A machine-learned model estimated all of the following values to approximate the stated functional; they are not calculations or measurements. Some random noise has been added.

Modelling a monovacancy with one B and one Te substituted in its first shell in Si (Fd-3m) with ML-HSE06, one finds that the total neutral-cluster binding energy is about 3.7 eV.
For the binding energy of W at an interstitial site in the first coordination shell of a substitutional S atom in germanium (remark: all defects neutral), ML-HSE06 yields about 1.5 eV.
Our ML-HSE06 estimate of the incremental interstitial binding energy for Ge (Fd-3m) containing the Nb interstitial attached to the vacancy-dopant cluster B4V (remark: all defects neutral) is 4.40 eV.
If you need the binding energy (drop in energy from two distant neutral defects to one neutral pair) for the Fe-on-Ge substitution paired with Be substituting for Si at nearest-neighbour distance in SiGe, ML-HSE06 gives about 0.3 eV.
With ML-HSE06, the total complex binding energy (summed formation energies of the neutral constituents minus that of the neutral cluster) for the dopant-decorated vacancy In3AsV in silicon is 6.73 eV.
For a vacancy decorated with two Sb and two Mg on adjacent substitutional sites in Ge (Fd-3m) (remark: all defects neutral), the ML-HSE06 total cluster binding energy is about 5.76 eV.
